Estimates for ideal, clean interfaces

Q: What does surrogate r2SCAN+rVV10 give for ZnSe(110) on top of Bi₂O₂Se(112)?
A: The separation work is 0.51 J/m^2.

Task: estimate the surrogate r2SCAN+rVV10 result for MoO₃(100) on top of Tb₂O₂Te(102).
Answer: separation work 1.1 J/m^2

Q: What does surrogate r2SCAN+rVV10 give for ScSb(100) on top of HfRu(110)?
A: The separation work is 2.41 J/m^2.

Task: estimate the surrogate r2SCAN+rVV10 result for TaSi₂(0001) on top of GaAs(111)A (remark: this method failed a lab check: work of separation).
Answer: separation work 1.59 J/m^2

Q: What does surrogate r2SCAN+rVV10 give for Zr₉S₂(001) on top of Ba₂ZrS₄(001) (remark: this method failed a lab check: work of separation)?
A: The separation work is 1.53 J/m^2.

Q: What does surrogate r2SCAN+rVV10 give for Mo(110) on top of RbHoSe₂(101̄4) (remark: this method failed a lab check: work of separation)?
A: The separation work is 1.41 J/m^2.

Q: What does surrogate r2SCAN+rVV10 give for a film of Sr(111) on ZrSi(111) (remark: this method has passed no lab check, and failed one on pairs that react)?
A: The ideal work of separation (W_sep) is 1.56 J/m^2.

Task: estimate the surrogate r2SCAN+rVV10 result for TaNi₃(100) on top of AgAuF₄(101) (remark: this method failed a lab check: work of separation).
Answer: separation work 2.72 J/m^2